Predictions of a model fitted to DFT for known or invented materials

- interface between K (110) and baddeleyite-type ZrO$_2$ (001): ML-r2SCAN+rVV10 with HSE06 band edges n-type Schottky barrier height 0.45 eV